Machine-learning estimates, not calculations

The Ba_Zr-F_O complex in monoclinic zirconia (P21/c) was studied in estimated hybrid DFT (HSE06), where its association energy for Fermi level in the middle of the gap (positive means attraction) equals 0.9 eV.
Within ML-predicted hybrid DFT (HSE06), the Mg_Ti-Cl_i complex in tetragonal strontium titanate (I4/mcm) is found to have an association energy for (Mg_Ti–Cl_i)^{2-} from Mg_Ti^{2-} + Cl_i^{0} (positive means attraction) of 0.32 eV.
Within ML-predicted hybrid DFT (HSE06), the O_Al-Al_i complex in α-alumina (R-3c) is found to have an association energy for (O_Al–Al_i)^{4+} from O_Al^{1+} + Al_i^{3+} (positive means attraction) of 0.55 eV.
Within surrogate hybrid DFT (HSE06), the Pd_C-V_C complex in carbon (Fd-3m) is found to have an association energy for neutral pair from neutral constituents (positive means attraction) of 8.91 eV.
C on O's site next to interstitial C in α-quartz SiO2 (P3221) was studied in ML-estimated hybrid DFT (HSE06), where its association energy for (C_O–C_i)^{2-} from C_O^{1-} + C_i^{1-} (positive means attraction) equals 2.13 eV.
Within ML-predicted hybrid DFT (HSE06), the Ga_Mo-K_i complex in 2H-molybdenum disulfide is found to have an association energy for (Ga_Mo–K_i)^{0} from Ga_Mo^{1-} + K_i^{1+} (positive means attraction) of 0.64 eV.
The B_Ga-Na_i complex in cubic gallium phosphide was studied in ML-hybrid DFT (HSE06), where its association energy for (B_Ga–Na_i)^{1+} from B_Ga^{0} + Na_i^{1+} (positive means attraction) equals -0.02 eV.
Within surrogate hybrid DFT (HSE06), the F_As-Si_Al complex in zinc-blende aluminum arsenide is found to have an association energy for Fermi level in the middle of the gap (positive means attraction) of 0.64 eV.
Cl on O's site next to Te on O's site in bixbyite In2O3 (Ia-3) was studied in ML-hybrid DFT (HSE06), where its association energy for (Cl_O–Te_O)^{7+} from Cl_O^{1+} + Te_O^{6+} (positive means attraction) equals -1.33 eV.
The In_Si-Mn_Si complex in beta-silicon nitride was studied in estimated hybrid DFT (HSE06), where its association energy for (In_Si–Mn_Si)^{1-} from In_Si^{1-} + Mn_Si^{0} (positive means attraction) equals 0.15 eV.
Bi on C's site next to N on C's site in 3C-SiC (F-43m) was studied in ML-estimated hybrid DFT (HSE06), where its association energy for (Bi_C–N_C)^{1+} from Bi_C^{0} + N_C^{1+} (positive means attraction) equals 0.27 eV.
The Al_Si-Bi_Si complex in diamond cubic silicon was studied in ML-estimated hybrid DFT (HSE06), where its association energy for neutral pair from neutral constituents (positive means attraction) equals 1.78 eV.
Within ML-estimated hybrid DFT (HSE06), the C_S-Li_Zn complex in zinc-blende ZnS (F-43m) is found to have an association energy for (C_S–Li_Zn)^{1+} from C_S^{2+} + Li_Zn^{1-} (positive means attraction) of 1.53 eV.
Within surrogate hybrid DFT (HSE06), the Ga_Hf-Cu_i complex in hafnon (hafnium silicate) is found to have an association energy for (Ga_Hf–Cu_i)^{0} from Ga_Hf^{1-} + Cu_i^{1+} (positive means attraction) of 1.1 eV.
Within surrogate hybrid DFT (HSE06), interstitial Be next to interstitial Co in cubic Y2O3 (Ia-3) is found to have an association energy for (Be_i–Co_i)^{2+} from Be_i^{2+} + Co_i^{0} (positive means attraction) of 0.2 eV.
Within ML-estimated hybrid DFT (HSE06), Br on Se's site next to Ge on W's site in 2H-WSe2 (P63/mmc) is found to have an association energy for (Br_Se–Ge_W)^{1-} from Br_Se^{1+} + Ge_W^{2-} (positive means attraction) of 1.06 eV.